Estimates, from a fitted model

Table. ML-estimated ionization energy [electron-volts].
Sr13B5.94Ga0.06N12H8 (P63/m) = 3.80
CoClSN = 6.28
NaCd0.01Hg0.99C3S3N3 = 7.00
Ag1.92Li0.08GeS3 = 6.39
LiGaCl4 = 9.09
Ge0.1493Sn0.8463S = 5.01
GeH6CI3Cl = 6.06
EuAu2O4 = 5.93
Pr2SnO5 = 6.35
K3As2I9 = 5.88
CuCON = 6.33
Sn2O3 = 5.63
Sr2LiTiI3N2 = 5.07
ZrS0.6Se1.4 = 6.34
NaYSnH6Cl3 = 6.75
Mg6Zn3Ge3As4P6 = 5.11
GeI3H6CN = 5.48
Cu1.5Li0.5SnS3 = 5.53
Rb4SnGeS5 = 4.44
MgBr0.06Cl1.94 = 8.83
Rb3TbCl6 = 7.23
ZrS0.83Se1.17 = 6.48
CI0.3Br2.7 = 6.87
Na0.96K0.04Cl = 8.16
AlSe = 5.89
Ba0.89La0.11SnO3 = 6.48
Ge3Al4 = 4.91
Cu3NbS3.12Se0.88 = 5.86
SrMn2AlP3 = 4.29
Ti3N4 = 4.63
SnAsH12C7I5 = 5.97
K0.2Rb0.8PtCl3 (Pm-3m) = 6.63